| formula | symmetry | functional | reflectance (633 nm) [%] |
|---|---|---|---|
| Ca$_{3}$Yb$_{7}$Ru$_{4}$Cl$_{2}$O$_{17}$ | P4/mmm | ML-r²SCAN | 16.2 |
| Y$_{6}$Pd$_{2}$Zn | Immm | ML-r²SCAN | 58.0 |
| Sr$_{8}$Ga$_{3}$ | P-1 | ML-r²SCAN | 54.9 |
| MoNiP$_{2}$ | Pnma | ML-r²SCAN | 48.8 |
| Sr3Mn2RhO9 | P-3m1 | ML-r2SCAN+U | 27.3 |
| La12Ni6P | Im-3 | ML-r²SCAN | 56.9 |
| Sc$_{3}$CuSe$_{2}$ | P6$_{3}$/mmc | ML-r²SCAN | 37.6 |
| Y$_{4}$GeBiSe$_{2}$ | P2/m | ML-r2SCAN+rVV10 | 35.5 |